# Estimates from a network trained on simulations

AlSb/InAlP (In content 50%), coherently strained to (110)-oriented GaAs
functional: ML-HSE06 with spin–orbit coupling
remark: this method failed a lab check
band offset VBM(first layer) − VBM(second layer): 1.46 eV

1L MoSSe (S side down)/TiS₂
functional: ML-r²SCAN+rVV10
work per unit area to rigidly separate the interface: 0.29 J/m^2

KNa₂PO₄ [P-42₁c, tetragonal]
functional: ML-r²SCAN
formation energy from the elements: -2.35 eV/atom

BaPdAl [P4/nmm, tetragonal]
functional: ML-r²SCAN+rVV10
bulk modulus: 25.5 GPa

AlP/In0.125Al0.75Ga0.125P on GaAs(001)
functional: ML-HSE06 with spin–orbit coupling
remark: this method failed a lab check
band offset CBM(second layer) − CBM(first layer): 0.17 eV

Rh₇Ni₂ [Cmcm, orthorhombic]
functional: ML-r²SCAN
bulk modulus: 258 GPa

TiTa₂N₄ [R-3m, rhombohedral]
functional: ML-GGA-PBEsol
formation energy from the elements: -1.26 eV/atom

Sr2(CH2O2N)(BO3) [Ama2], (010) surface
functional: ML-r²SCAN+rVV10
ionisation energy: 5.61 eV